1. (121) AlAu2CeSi surface (Imm2): ML-r2SCAN+rVV10 surface energy γ 1.3 J/m²